Surrogate-model predictions for possibly hypothetical materials (not first-principles results)

| Compound | Symmetry | System | Method | Result |
|---|---|---|---|---|
| Al (001) coating on Sc$_{2}$O$_{3}$ (110) (bixbyite structure) | - | - | ML-r2SCAN+rVV10 | spacing 1.90 Å |
| CaPbMo2O8 | I-4m2 | - | ML-r²SCAN | estimated least direct gap 3.71 eV |
| Mg$_{15}$Sc$_{3}$Nb$_{4}$Ga$_{8}$ | C2/m | - | ML-r²SCAN | resistivity times mean free path 33.0 ×10⁻¹⁶ Ω m² |
| rubidium magnesium hydride | Pm$\bar{3}$m | evaluated at temperature T = 300 K | ML-r²SCAN | isochoric heat capacity 1.74 MJ/(m³ K) |
| La$_{3}$YMg$_{4}$Zr$_{3}$Sc | Pm | - | ML-r²SCAN | reflectance (450 nm) 62.1 % |
| Pr$_{2}$BiP$_{3}$S$_{9}$ | P2$_{1}$ | - | ML-r²SCAN | transverse sound speed 2.13 km/s |
| KCu$_{4}$SiS$_{4}$ | P2$_{1}$ | neutral Cu vacancy (V$_\text{Cu}$) | ML-r²SCAN | change of the net moment by a vacancy 0.000 μB |
| La$_{2}$V$_{5}$Mo$_{2}$Cl$_{2}$O$_{20}$ | Fdd2 | - | ML-r2SCAN shifted to the HSE06 gap | birefringence at 589 nm 0.115 |
| LaCoCuAu | Pmmm | - | ML-r²SCAN | states at Fermi level with spin-orbit coupling 0.298 per eV per atom |
| LiBaPuO$_{5}$ | C2/c | - | ML-r2SCAN+U | isochoric specific heat at 298 K 0.350 J/(g K) |
| Ca$_{6}$Zn$_{2}$Fe$_{4}$NiSn$_{3}$O$_{24}$ | P4/mmm | - | ML-r2SCAN+U | highest plasma frequency 1.85 eV |
| Y12In3AgIr6 | P4/mmm | - | ML-r²SCAN | Young's modulus 92 GPa |
| CuSiGa5 | P4/mmm | - | ML-r²SCAN | mean field temperature 185 K |
| Nd$_{3}$Au$_{3}$Sb$_{4}$ | I$\bar{4}$3d | - | ML-r2SCAN+rVV10 | distance to the next conduction band 0.01 eV |
| barium metaniobate | C2/m | - | ML-r²SCAN | distance to the next valence band 0.123 eV |
| AgRh$_{5}$S$_{8}$ | F$\bar{4}$3m | - | ML-r²SCAN | hydrostatic bulk modulus 119 GPa |